Surrogate-model predictions

{"formula": "P42/mnm RuO2(101) on I4/mmm WSi2(001)", "xc": "estimated r2SCAN+rVV10", "ideal work of separation (W_sep) [J m-2]": 3.2}
{"formula": "IrO₂(110) [P4₂/mnm]/MgSb₂O₆(001) [P4₂/mnm]", "xc": "estimated r2SCAN+rVV10", "remark": "this method failed a lab check: work of separation", "ideal work of separation (W_sep) [J m-2]": 2}